Surrogate-model predictions

| crystal | space group | system | theory | remark | result |
|---|---|---|---|---|---|
| β-Ga2O3 | C2/m | Ca_Ga-Na_Ga complex | ML-estimated HSE06 | shallow levels aren't counted | E(-1/-2) − E_VBM 1.83 eV |
| 4H-SiC | - | one Sc atom in place of a host Si atom directly beside Li occupying one C site | surrogate HSE06 | - | binding energy, neutral complex from neutral partners 2.19 eV |
| GaN | P63mc | Zr migration by the interstitial mechanism, wurtzite, charge +2 | ML-estimated HSE06 | - | migration barrier 1.83 eV |
| germanium | - | Si substituting Ge and migrating via a Ge vacancy [0] | ML-estimated HSE06 | - | migration barrier 1.07 eV |
| SiO2 | P3221 | N_O–V_O complex in charge state +3, α-quartz | surrogate r2SCAN | - | hopping barrier for long-range diffusion 3.24 eV |
| baddeleyite-type HfO₂ | - | complex formed by a sulfur dopant on an oxygen site and an interstitial vanadium atom | ML-predicted DFT-HSE06 | shallow levels aren't counted | transition level above valence band (+5/+3) 1.43 eV |
| zinc-blende CdTe | - | Be_Cd–V_Cd complex in the -2 charge state | estimated HSE06 | - | kinetic barrier to long-range diffusion 1.62 eV |
| HfZrO4 | Pc | Na-on-Hf substitution next to one O atom in place of a host Zr atom, an ordered alloy | estimated HSE06 | - | complex binding energy, Na_Hf(-3) + O_Zr(-4) → Na_Hf–O_Zr(-7) -0.76 eV |
| tetragonal SrTiO3 | I4/mcm | La_Sr-Ni_i pair | estimated HSE06 | - | energy lowering upon pairing, La_Sr(+1) + Ni_i(+1) → La_Sr–Ni_i(+2) -0.1 eV |
| h-BN | P63/mmc | Mg-on-B substitution immediately neighbouring Li occupying one B site | surrogate HSE06 | - | equilibrium binding energy at mid-gap 0.78 eV |
| zinc-blende GaAs | - | Ga in place of one As atom paired with Na in place of one Ga atom | ML-estimated HSE06 | shallow levels aren't counted | transition level above valence band (-1/-2) 0.82 eV |
| wurtzite BeO | - | F_O-Sc_Be pair | estimated HSE06 | - | binding energy of the pair in charge state -2 3.38 eV |
| rhombohedral LaAlO3 | R-3c | single Se atom replacing O directly beside Mg on the La sublattice | estimated HSE06 | shallow levels aren't counted | transition level for +1/-1 relative to the VBM 1.61 eV |
| α-Al2O3 | - | Zr occupying one Al site adjacent to the Li_Al substitutional defect | ML-HSE06 | - | binding energy when E_F lies at mid-gap 1.32 eV |
| β-Si3N4 | P63/m | V_Si defect and the Fe-on-Si substitution side by side | surrogate HSE06 | - | reaction energy gain for Fe_Si(0) + v_Si(0) → Fe_Si–v_Si(0) 0.97 eV |
| alpha-quartz GeO2 | P3121 | Nb occupying one Ge site in the first coordination shell of substitutional Sn on the Ge site | ML-estimated HSE06 | - | binding energy (Fermi level at the conduction band's bottom) 0.11 eV |